Values estimated by a neural network for known or invented materials

Ba₄Nb₂₅O₄₀ (space group P2/m); ML-r2SCAN+U; shear modulus G: 92 GPa
Li₂HfTiRhPdGeSi (space group R3m); ML-r2SCANh; estimated energy gap: 1.44 eV
Mg7PtN6 (space group Ibam); ML-DFT (r2SCAN); effective mass (holes): 1.54 m_0
glassy (ZrO₂)₀.₆₄(SrO)₀.₃₆; ML-r2SCAN with HSE06's shift (remark: a learned potential made the glass; this method failed a lab check); estimated Tauc-plot optical bandgap: 5.26 eV
IrZn3 (space group I4/mmm), (101) surface; an ML model of the study of adsorption in HSE06+D4 (starting from r2SCAN's structures); HSE06+D4 adsorption energy of hydrogen: -0.63 eV
PtSi on Ge(110); ML-r2SCAN with HSE06 band edges (remark: this method failed a lab check); n-SBH: 0.63 eV
TiRe₂ (space group P6₃/mmc); ML-DFT (r2SCAN); B0: 295 GPa
glassy Zr₄₅In₄₁Te₁₄; ML-r2SCAN+rVV10 (remark: a learned potential made the glass); modulus of elasticity: 69 GPa
AgYS₂ (space group I4̄2d), bismuth substitutional on sulfur (Bi_S); an ML model of the study of a defect (r2SCAN+rVV10, against HSE06's band edges) (remark: further charges may be stable); E_form (mid-gap Fermi level, growth conditions favoring the defect): 2.97 eV
TeO₂(101)/AlF₃(101̄4) stack; ML-r2SCAN+rVV10 with HSE06 band edges; valence band offset ΔEv (positive if lower in AlF₃): 4.02 eV
VSn₂Te₂ homobilayer; ML-r2SCAN+rVV10 (remark: this method failed a lab check); interlayer separation energy: 0.361 J/m^2
Pd(111) on top of TaN-terminated ε-TaN-type TaN(0001); ML-r2SCAN+rVV10 (remark: this method failed a lab check); work of separation (WoS): 2.57 J/m^2
CaZn2MoW3 (space group P422), (110) surface; ML-RPBE; DFT-RPBE adsorption energy E_ads of N: -1.59 eV
HfScTc2 (space group Fm-3m), (331) surface; ML-r2SCAN+rVV10; work function Φ: 3.98 eV
GaIrSe₃ (space group R3̄); ML-r2SCAN and r2SCAN+rVV10; high-frequency relative permittivity: 13.5
glassy As₅₀Sb₉Te₄₁; ML-r2SCAN with HSE06's shift (remark: a learned potential made the glass; this method failed a lab check); estimated Tauc-plot optical bandgap: 0.63 eV
CaLa2Zn2O6 (space group Cmc21), (010) surface; ML-DFT (PBEsol); surface energy γ: 0.91 J/m^2
LaHfSbO₆ (0001) surface (space group P3̄1c), from the bulk band edges; ML-DFT (r2SCAN); VBM depth below vacuum: 5.29 eV
amorphous SiO2/HfO2 with an oxide layer of 50% V and 50% Pb; ML-DFT (r2SCAN) (remark: a learned potential made the glass; this method failed a lab check; the HfO2 is largely crystalline); threshold voltage shift: -0.569 V
Ba₂CdAs₂ (space group Pnma); ML-r2SCAN+rVV10; mean κ_lat at 300 K with no phonon–isotope scattering (r2SCAN phonon BTE): 1.15 W m-1 K-1
BaSnO₃/Sr₀.₅Pb₀.₅ZrO₃ heterojunction, pseudomorphic on LaInO₃(001); an ML model of a dielectric-dependent hybrid + spin-orbit coupling (remark: this method failed a lab check); conduction band offset ΔEc (positive if lower in BaSnO₃): 2.58 eV
CaFe2O4-type SrY₂O₄, at T = 300 K; ML-DFT (r2SCAN); phonon thermal conductivity of the isotopically pure crystal: 4.3 W m-1 K-1
La₂O₂S (space group P3̄m1); ML-DFT (r2SCAN); shear modulus G: 52 GPa
Ba₅Sb₂OS (space group P4/mmm), neutral antimony monovacancy (V_Sb), Sb-rich limit; ML-r2SCAN+rVV10; E_form: 3.65 eV